Throughout this document, values are a machine-learned model's estimates of what the named functional would produce, not calculations or measurements. Some random noise has been added.

Note that the estimated HSE06 binding energy (positive if they attract) (between neutral defects) for the complex formed by germanium-site gallium and silicon-site palladium (Ga_Ge–Pd_Si) in zinc-blende SiGe (ordered alloy) is 0.77 eV.
What does estimated HSE06 give for the total neutral-cluster binding energy of a vacancy with two P and two S on neighbouring lattice sites in diamond-cubic Ge (Fd-3m)? 7.2 eV.
The entry for a single P4V defect in diamond cubic Si (Fd-3m) with a single Co interstitial attached (remark: all defects neutral) records the estimated HSE06 interstitial trapping energy as about 3.6 eV.
At the estimated HSE06 level, the association energy for neutral pair from neutral constituents (positive if bound) for the Na–F complex (Na_Ge–F_Ge) in α-Ge is about 3.2 eV.
At the estimated HSE06 level, the stepwise interstitial binding energy for the complex formed when the Zr interstitial joins the vacancy-dopant cluster CV in diamond-cubic Ge (Fd-3m) (remark: all defects neutral) is about 4.79 eV.
We report the estimated HSE06 cluster binding energy (isolated neutral vacancy and dopants minus the neutral cluster) for the AlNV complex in diamond-cubic Ge (Fd-3m) as 2.2 eV.
As for In on Si's site next to interstitial Sc in zinc-blende SiGe (F-43m, an ordered alloy), the E_bind (isolated defects minus complex) for neutral pair from neutral constituents with estimated HSE06 comes out at 1.9 eV.
For the interstitial trapping energy (energy before capture minus energy after, neutral charge states throughout) for the defect in Ge made by adding an interstitial Nb atom to the vacancy-dopant cluster Te4V, the estimated HSE06 value is 1.0 eV.
The estimated HSE06 number for the stepwise interstitial binding energy of the defect in diamond cubic Si made by adding Cl at an interstitial site to a dopant-vacancy complex of composition Sn2V (remark: all defects neutral) is 2.6 eV.
The estimated HSE06 result for the interstitial detachment energy (cost of moving the added interstitial far from the cluster, all species neutral) of N at an interstitial site attached to the N2V cluster in Ge is 2.71 eV.
Density functional theory with estimated HSE06 puts the E_bind (neutral defects, > 0 is attractive) for the Au_Si–Hf_Si pair in zinc-blende SiGe (ordered alloy phase) at 1.1 eV.
For an interstitial F atom added to a vacancy decorated with four In on adjacent substitutional sites in Si-I, the trapping energy (energy released when the neutral cluster binds one more neutral interstitial) at the estimated HSE06 level of theory is 2.3 eV.
With estimated HSE06, the attachment energy (one extra neutral interstitial joining a neutral cluster, positive if bound) for a cluster of two Sn substituted next to a vacancy in Ge (germanium) after capturing C at an interstitial site is about 4.60 eV.
For the pair binding energy (positive if bound) for neutral defects of B on Ge's site next to Sn on Si's site in zinc-blende SiGe (F-43m, an ordered alloy), estimated HSE06 yields about 0.2 eV.
Turning to a Zr–Na defect pair (Zr(i)–Na(i)) in diamond-cubic germanium, the estimated HSE06 association energy (energy cost of separating the pair) for neutral pair from neutral constituents amounts to about 0.8 eV.
Modelling the CV complex in diamond-cubic Ge with the Cl interstitial attached with estimated HSE06, one finds that the trap binding energy (last interstitial only, all species neutral, positive if trapped) is about 2.9 eV.
Next is the W–B complex (W(i)–B(Ge)) in α-Ge, where estimated HSE06 puts the pairing energy (neutral pair from neutral constituents, > 0 is attractive) at 1.3 eV.
For reference, the estimated HSE06 pairing energy (positive = bound) for neutral defects for the La_Si-Pt_i associate in zinc-blende Si0.5Ge0.5 (ordered mixed crystal) is about 1.79 eV.
